Surrogate-model predictions

- Fm-3m K₂SiF₆(111) with a Fm-3m Pt(100) overlayer: ML-estimated r2SCAN+rVV10 (remark: this method failed a lab check: work of separation) work per unit area to separate the interface into two free surfaces 0.3 J m⁻²
- Im-3m V(110) with a Fd-3m ZrW₂(111) overlayer: ML-estimated r2SCAN+rVV10 work per unit area to separate the interface into two free surfaces 5.72 J m⁻²
- P4mm PbTiO₃(100) with a P6/mmm ThNi₂(0001) overlayer: ML-estimated r2SCAN+rVV10 (remark: this method failed a lab check: work of separation) work per unit area to separate the interface into two free surfaces 2.53 J m⁻²
- Pna2₁ ZnCl₂(010) with a Fdd2 Y₃Ge₅(001) overlayer: ML-estimated r2SCAN+rVV10 (remark: this method failed a lab check: work of separation) work per unit area to separate the interface into two free surfaces 0.67 J m⁻²
- P-3m1 Ac₂O₃(01-11) with a P2₁/m Ir₄Si₅(001) overlayer: ML-estimated r2SCAN+rVV10 (remark: this method failed a lab check: work of separation) work per unit area to separate the interface into two free surfaces 1.47 J m⁻²
- P4₁2₁2 SiO₂(100) with a Pnma ScAlO₃(100) overlayer: ML-estimated r2SCAN+rVV10 work per unit area to separate the interface into two free surfaces 3.4 J m⁻²
- I4/mmm Th₂N₂Te(101) with a R-3m SmSI(0001) overlayer: ML-estimated r2SCAN+rVV10 work per unit area to separate the interface into two free surfaces 0.48 J m⁻²
- P6₃/mmc Ti₂GaC(10-10) with an I4₁md NbAs(101) overlayer: ML-estimated r2SCAN+rVV10 work per unit area to separate the interface into two free surfaces 1.78 J m⁻²
- F-43m ZnSe(110) with a Pnma NiGe(101) overlayer: ML-estimated r2SCAN+rVV10 (remark: this method failed a lab check: work of separation) work per unit area to separate the interface into two free surfaces 1.04 J m⁻²
- Cmcm CaTi2O4(010) on I4/mmm NbGa3(112): ML-estimated r2SCAN+rVV10 work per unit area to separate the interface into two free surfaces 2.04 J m⁻²
- Al-terminated Ti₂AlC(0001) (211 MAX structure)–La(111) interface: ML-estimated r2SCAN+rVV10 (remark: this method has passed no lab check, and failed one on pairs that react) reversible work per unit area to separate the interface into two free surfaces 2.22 J m⁻²
- LaScO₃(100) (orthorhombic perovskite structure)–Ir(001) interface: ML-estimated r2SCAN+rVV10 (remark: this method failed a lab check: a work of adhesion's change between two substrates) reversible work per unit area to separate the interface into two free surfaces 2.09 J m⁻²
- KBr(001) (rock salt structure)–TiN(001) interface: ML-estimated r2SCAN+rVV10 (remark: this method failed a lab check: a work of adhesion's change between two substrates) reversible work per unit area to separate the interface into two free surfaces 0.34 J m⁻²
- Pnma CoB(210) with a Fm-3m Au(110) overlayer: ML-estimated r2SCAN+rVV10 work per unit area to separate the interface into two free surfaces 2.67 J m⁻²
- Fm-3m NbN(100) with a P6/mmm HfB₂(10-11) overlayer: ML-estimated r2SCAN+rVV10 work per unit area to separate the interface into two free surfaces 2.68 J m⁻²
- Li-terminated LiAlO₂(101) (γ-LiAlO2 structure)–Ba(110) interface: ML-estimated r2SCAN+rVV10 (remark: this method failed a lab check: a work of adhesion's change between two substrates) reversible work per unit area to separate the interface into two free surfaces 0.57 J m⁻²
- P6₃/mmc K₃As(0001) with a Pm-3m FeNi₃(111) overlayer: ML-estimated r2SCAN+rVV10 (remark: this method failed a lab check: work of separation) work per unit area to separate the interface into two free surfaces 0.8 J m⁻²
- F-43m ZnS(110) with a Fm-3m CoSi₂(110) overlayer: ML-estimated r2SCAN+rVV10 (remark: this method failed a lab check: work of separation) work per unit area to separate the interface into two free surfaces 1.45 J m⁻²
- Im-3m Mo(110) on P63/mcm Sc5Si3(0001): ML-estimated r2SCAN+rVV10 work per unit area to separate the interface into two free surfaces 3.86 J m⁻²
- Fm-3m CaO(100) with a Pm-3n V₃Si(100) overlayer: ML-estimated r2SCAN+rVV10 (remark: this method failed a lab check: work of separation) work per unit area to separate the interface into two free surfaces 1.65 J m⁻²
- Pnma Ni₃B(010) with a Fm-3m NiSi₂(111) overlayer: ML-estimated r2SCAN+rVV10 work per unit area to separate the interface into two free surfaces 4.85 J m⁻²
- Fm-3m Na2S(110) on F-43m ScNiBi(100): ML-estimated r2SCAN+rVV10 work per unit area to separate the interface into two free surfaces 1.04 J m⁻²
- Cm ScAl₃N₄(010) [wurtzite (11-20)] with a Pnma GdScO₃(110) overlayer: ML-estimated r2SCAN+rVV10 work per unit area to separate the interface into two free surfaces 2.48 J m⁻²
- P-6m2 GaSe(0001) with a P4/nmm BaHI(001) overlayer: ML-estimated r2SCAN+rVV10 work per unit area to separate the interface into two free surfaces 0.16 J m⁻²